# Values estimated by a neural network for real and hypothetical materials

## amorphous tantalum silicon oxynitride (Ta₀.₆Si₀.₄O₁.₇₃N₀.₃₈)
an ML model of a learned potential results
specific mass: 5.35 g/cm^3

## Sn(101)/1L BiOBr
ML-r2SCAN+rVV10 with HSE06 band edges results
remark: this method failed a lab check
n-type Schottky barrier: -0.35 eV

## a-SiO₂/(Sr,Pr)Ox/a-HfO₂ (Sr:Pr = 75:25 in the interlayer)
ML-r2SCAN meta-GGA results
remark: a learned potential made the glass; this method failed a lab check; the HfO2 is largely crystalline
shift in threshold voltage: -1.053 V

## amorphous Sn79Zr9W9Zn3 oxide
ML-r2SCAN with HSE06's shift results
remark: a learned potential made the glass; this method failed a lab check
predicted Tauc band gap: 3.02 eV

## Fe(110)/LiTaO₃(112̄0)
ML-r2SCAN+rVV10 results
remark: this method failed a lab check
ideal work of separation (W_sep): 1.90 J/m^2

## Nb₃Sb on top of Si(110)
ML-r2SCAN with HSE06 band edges results
remark: this method failed a lab check
n-type Schottky barrier: 0.37 eV

## RhTe₂/1L WSi₂N₄
ML-r2SCAN+rVV10 with HSE06 band edges results
remark: this method failed a lab check
n-type Schottky barrier: 2.03 eV

## TaCr2 on ZnS(001)
ML-r2SCAN meta-GGA results
interface energy per unit area: 0.96 J/m^2